Estimates, from a fitted model

Columns: ML-estimated band gap [electron volts]; ML-estimated enthalpy of formation ΔH_f [eV/atom]; ML-estimated bulk modulus [GPa]
Nb4SrO11 3.47 -2.99 161
InAgMg2S4 2.81 -1.09 57
Cu2ZnGeS3.4Se0.6 2.03 -0.55 81
Sr3Er2P4S16 3.14 -1.33 38.1
Ba1.04Sr0.96MnWO6 2.36 -2.79 131
AlCsS2 4.70 -1.60 21.5
Ho4Te4Se3 0.82 -1.68 53
CuBiPbS0.7Se2.3 (Pmn21) 0.63 -0.37 38.6
ScGaS3 2.57 -1.56 44.9
CsAg0.95Li0.05MoO4 3.27 -1.76 30.1
ErSrIBr6 3.09 -1.81 16.4
CaSc2Se0.1S3.9 2.45 -2.24 79
AlRb3Cl6 6.61 -2.18 15.9
CoSb6S2I16 1.72 -0.30 12.9
InH5Si5Br3As 2.51 -0.29 14.5
Li3KTe2 3.11 -1.21 22.4
ZrCdN2 2.22 -0.98 170
PdK2I6 1.11 -0.83 14.4
SiAl3.95Ga0.05C4 2.46 -0.26 181
Ga1.3Sb0.7Te0.15 0.55 -0.21 53
Bi8Te7O5 0.29 -0.63 54
Cd0.9Mg0.1GeP2 1.80 -0.20 77
NdKO2 5.07 -2.93 76
BaGa2SnS6 (P1) 2.95 -1.16 37.9